Estimates, from a fitted model

Table. ML-estimated enthalpy of formation from the elements [eV atom⁻¹].
AuBr4Cs | -0.88
Nd4O8Si | -3.70
B14Ge2LaRe2Tb6 | -0.66
CuSb3 | 0.00
Pt2Sb | -0.36
AgCSbSe | 0.26
Mg2Al | -0.05
Cs1.98Rb0.02AgF4 (Cmce) | -2.30